Estimated by a model fitted to DFT

fcc Rh (100)/zinc-blende ZnTe (100) by surrogate r2SCAN+rVV10 (remark: this method failed a lab check: work of separation) => interfacial work of separation 2.62 J m⁻²
P63/mmc Ti(0001) on Pnma BaCO3(100) by surrogate r2SCAN+rVV10 (remark: this method failed a lab check: work of separation) => interfacial work of separation 1.43 J m⁻²